Q: What does ML-DFT (r2SCAN) give for a neutral vacancy on the Tc sublattice (VTc) in monoclinic Sr3TcO6 (P21/c, #14) (Tc-rich)?
A: The formation energy is 7.8 eV.

Q: What does ML-r2SCANh give for Li2PdSe4 (I-42m)?
A: The predicted energy gap is 1.5 eV.